Estimated by a model fitted to DFT

LaScO₃(001)/PtP₂(110) stack | surrogate r2SCAN+rVV10 | ideal work of separation: 1.48 J m-2
Y₂C(10-14)/HfMo₂(110) stack | surrogate r2SCAN+rVV10 | ideal work of separation: 2.93 J m-2
Mn₂Au(001)/TaAs(101) stack | surrogate r2SCAN+rVV10 | ideal work of separation: 3.26 J m-2
LaMg(100)/RbLaS₂(10-14) stack | surrogate r2SCAN+rVV10 (remark: this method failed a lab check: work of separation) | ideal work of separation: 0.77 J m-2
Tc(0001)/ZnTiO₃(0001) stack | surrogate r2SCAN+rVV10 (remark: this method failed a lab check: work of separation) | ideal work of separation: 1.51 J m-2
Gd₂BiO₂(001)/Ca₂AsI(10-14) stack | surrogate r2SCAN+rVV10 (remark: this method failed a lab check: work of separation) | ideal work of separation: 0.89 J m-2
P63/mmc Hf(10-10) on Fm-3m Yb(100) | surrogate r2SCAN+rVV10 | ideal work of separation: 2.12 J m-2
film of Cu(001) on VB(111) | surrogate r2SCAN+rVV10 (remark: this method has passed no lab check, and failed one on pairs that react) | ideal work of separation: 3.83 J m-2
Ti₃Al(0001)/HoHg(110) stack | surrogate r2SCAN+rVV10 | ideal work of separation: 2.81 J m-2
SrMg(100)/NbB₂(10-11) stack | surrogate r2SCAN+rVV10 | ideal work of separation: 2.12 J m-2
R-3m Sb(0001) on R-3 YI3(0001) | surrogate r2SCAN+rVV10 (remark: this method failed a lab check: work of separation) | ideal work of separation: 0.24 J m-2
TiRu(111)/TaN(10-11) [P-6m2] stack | surrogate r2SCAN+rVV10 | ideal work of separation: 4.73 J m-2